Surrogate-model predictions

ML-estimated r2SCAN meta-GGA predicts that Si-vacancy-assisted migration of Si-site Ta in 4H-SiC (singly positive) has a migration barrier of 5.55 eV. estimated r2SCAN meta-GGA predicts that Au interstitial migration in wurtzite BeO (singly negative) has a migration barrier of 1.13 eV. estimated HSE06 hybrid DFT gives Mg on the W site adjacent to Si on the Se site in 2H-WSe2 (P6_3/mmc, hexagonal) (remark: shallow levels aren't counted) an E(+/0) - E_VBM of 0.15 eV. ML-HSE06 hybrid DFT predicts that a Si vacancy defect adjacent to a Cu interstitial in low quartz (SiO2) (remark: shallow levels aren't counted) has an E(-/2-) - E_VBM of 5.02 eV. ML-estimated HSE06 hybrid DFT predicts that N interstitial migration in CdTe (singly positive) has a migration barrier of 0.98 eV. surrogate r2SCAN meta-GGA gives B interstitial migration in bixbyite Y2O3 (singly positive) a migration barrier of 1.51 eV. ML-predicted HSE06 hybrid DFT predicts that Sn on the Al site adjacent to Y on the Al site in α-Al2O3 (R-3c, rhombohedral) (remark: shallow levels aren't counted) has an E(-/2-) - E_VBM of 8.04 eV. surrogate r2SCAN meta-GGA gives Hf interstitial migration in Ge (net charge 0) a migration barrier of 1.75 eV. ML-predicted HSE06 hybrid DFT gives Ge interstitial migration in MgO (net charge +4) a migration barrier of 2.49 eV. ML-predicted HSE06 hybrid DFT gives Mn on C's site next to interstitial O in C (Fd-3m) a pair binding energy (positive means attraction) for neutral pair from neutral constituents of 2.47 eV. surrogate r2SCAN meta-GGA gives Si-vacancy-assisted migration of Si-site Au in fluorite-type CoSi2 a migration barrier of 1.83 eV. ML-predicted HSE06 hybrid DFT gives W on Hf's site next to a vacancy of Hf in HfZrO4 (Pc) (an ordered alloy) (remark: shallow levels aren't counted) an E_CBM - E(3-/4-) of 1.29 eV.